Estimated by a model fitted to DFT

Compound; Space group; Case; Method; Result
monoclinic HfO2; P21/c; Al on Hf's site next to a vacancy of Hf; estimated HSE06; Eb for (Al_Hf–V_Hf)⁰ from Al_Hf⁰ + V_Hf⁰ (positive if bound) 1.17 eV
alpha-gallium mononitride; -; vacancy–Mn defect pair (V_N–Mnᵢ); surrogate HSE06; Eb for (V_N–Mnᵢ)⁰ from V_N⁰ + Mnᵢ⁰ (positive if bound) 2.13 eV
alpha-quartz SiO2; P3221; Al on Si's site next to interstitial H; ML-estimated HSE06; Eb for neutral defects (positive if bound) 5.93 eV
4H-carborundum; -; Bi at the Si position next to vanadium at the Si position; ML-predicted HSE06; Eb for (Bi_Si–vanadium_Si)⁰ from Bi_Si¹⁺ + vanadium_Si¹⁻ (positive if bound) 0.66 eV
α-aluminum(III) oxide; R3̄c; Ga–Li defect pair (Ga_Al–Liᵢ); surrogate HSE06; Eb for neutral defects (positive if bound) 1.21 eV